Estimates for ideal, clean interfaces

Sr(001)/M′-fergusonite-type YTaO4(−111) by surrogate r2SCAN+rVV10 (remark: this method failed a lab check: a work of adhesion's change between two substrates) → interface separation energy 0.9 J/m2
Th(111)/SrPd5(11-21) interface by surrogate r2SCAN+rVV10 → work of separation per unit area 3.7 J/m2
hexagonal C(0001)/Pd2Ge(10-10) interface by surrogate r2SCAN+rVV10 → work of separation per unit area 0.6 J/m2
TaC(100)/TaSi2(10-10) interface by surrogate r2SCAN+rVV10 → work of separation per unit area 2.7 J/m2
TaN(10-10) [P-62m]/Cr5B3(101) interface by surrogate r2SCAN+rVV10 → work of separation per unit area 4.9 J/m2
NbTe4(100)/Ti(10-10) interface by surrogate r2SCAN+rVV10 → work of separation per unit area 2.7 J/m2
ZrSiS(001)/BiGaO3(100) interface by surrogate r2SCAN+rVV10 (remark: this method failed a lab check: work of separation) → work of separation per unit area 0.5 J/m2
C2/m Ga2O3(100) on Imma Zn2SnO4(001) [spinel (100)] by surrogate r2SCAN+rVV10 → work of separation per unit area 2.3 J/m2
Mo(110)/WSi2(101) interface by surrogate r2SCAN+rVV10 → work of separation per unit area 4.3 J/m2
Zr3Te(110)/Cu3Al(021) interface by surrogate r2SCAN+rVV10 → work of separation per unit area 3.3 J/m2
V2AlC(0001)/VIr3(110) interface by surrogate r2SCAN+rVV10 → work of separation per unit area 5.8 J/m2
Ta2Si(211)/Ba3SnO(111) interface by surrogate r2SCAN+rVV10 → work of separation per unit area 2 J/m2